Output of a DFT surrogate (not simulated directly):

[ML-HSE06] amorphous Mg55Ta45 oxynitride with 20% N (remark: a learned potential made the glass): predicted E_g including tail states = 3.91 eV
[ML-r2SCAN+D3] amorphous Ge29Sb21Te25Se25 (remark: a learned potential made the glass): predicted electronic band gap ignoring tail states = 1.11 eV
[ML-r2SCAN+D3] amorphous Ge24Bi15Se31Ga30 (remark: a learned potential made the glass): predicted electronic band gap ignoring tail states = 1.45 eV
[ML-r2SCAN] amorphous Al70Ta19Sc11 oxide (remark: a learned potential made the glass): predicted E_g including tail states = 3.98 eV
[ML-r2SCAN] melt-quenched amorphous Y43.9O36.4N19.6 (remark: a learned potential made the glass): predicted E_g including tail states = 2.46 eV
[ML-HSE06] amorphous Sb29Ge13Ga9Te36Se13 (remark: a learned potential made the glass): predicted electronic band gap ignoring tail states = 1.37 eV
[ML-r2SCAN] melt-quenched amorphous Ta-doped SiO2 (2 cation % Ta) (remark: a learned potential made the glass): predicted E_g including tail states = 5.14 eV
[ML-r2SCAN+D3] amorphous Ge53Te47 (remark: a learned potential made the glass): predicted electronic band gap ignoring tail states = 0.98 eV
[ML-HSE06] melt-quenched amorphous arsenic-antimony-sulfur (21 at.% As, 16 at.% Sb and 63 at.% S) (remark: a learned potential made the glass): predicted electronic band gap ignoring tail states = 2.43 eV
[ML-HSE06] melt-quenched amorphous Ti-Y-Si-O (cation ratio Ti:Y:Si = 47:30:23) (remark: a learned potential made the glass): predicted E_g including tail states = 4.39 eV
[ML-r2SCAN] amorphous Ta84As16 oxide (remark: a learned potential made the glass): predicted E_g including tail states = 3.53 eV
[ML-r2SCAN] amorphous Al48Mg28Si22Ti2 oxide (remark: a learned potential made the glass): predicted E_g including tail states = 3.77 eV